formula & space group & method & solar absorptance of an opaque sample [%] \\
\hline
tetragonal RhBa3N & I4/mcm & ML-r²SCAN & 57.9 \\